Values estimated by a neural network:

With ML-PBEsol, we obtain for hexagonal Ge₆Mn₆Sc [No. 191] an intrinsic resistivity at 300 K of 74 μΩ·cm. With ML-r2SCAN, we obtain for rhombohedral Cu₃Ga₄Pd [No. 146] an intrinsic resistivity at 300 K of 14.2 μΩ·cm. Calculations on tetragonal Fe₄MnZr₅ [No. 123] with ML-r2SCAN yield an intrinsic resistivity at 300 K of 28.9 μΩ·cm. With ML-r2SCAN, we obtain for cubic AlFe₉La₃Y [No. 221] an intrinsic resistivity at 300 K of 77 μΩ·cm. With ML-r2SCAN, we obtain for hexagonal CrMg₂ [No. 180] an intrinsic resistivity at 300 K of 44.9 μΩ·cm. With ML-PBEsol, we obtain for Co4PtSi3 [Im-3m] an intrinsic resistivity at 300 K of 16.6 μΩ·cm. With ML-PBEsol with spin–orbit coupling, we obtain for ScTl3 [Pm-3m] an intrinsic resistivity at 300 K of 24.7 μΩ·cm. Calculations on tetragonal N₂TaZr [No. 123] with ML-r2SCAN yield an intrinsic resistivity at 300 K of 18.7 μΩ·cm. With ML-r2SCAN, we obtain for tetragonal C₄Mo₃Si₂SrZr₂ [No. 123] an intrinsic resistivity at 300 K of 51 μΩ·cm. With ML-r2SCAN, we obtain for orthorhombic Al₂CoZr [No. 63] an intrinsic resistivity at 300 K of 29.0 μΩ·cm. With ML-r2SCAN, we obtain for tetragonal KO₂Zn₂ [No. 139] an intrinsic resistivity at 300 K of 23.7 μΩ·cm. With ML-PBEsol with spin–orbit coupling, we obtain for cubic Ni₂ScSi [No. 225] an intrinsic resistivity at 300 K of 58 μΩ·cm. Calculations on CoNi3Ag2 [P6/mmm] with ML-r2SCAN yield an intrinsic resistivity at 300 K of 5.0 μΩ·cm. With ML-r2SCAN, we obtain for tetragonal HgMg₃Zn₂ [No. 123] an intrinsic resistivity at 300 K of 6.8 μΩ·cm. Calculations on rhombohedral AlFe₃Ti₂ [No. 166] with ML-PBEsol yield an intrinsic resistivity at 300 K of 31.2 μΩ·cm. With ML-PBEsol with spin–orbit coupling, we obtain for ScBiMo2Pd7 [Fd-3m] an intrinsic resistivity at 300 K of 74 μΩ·cm.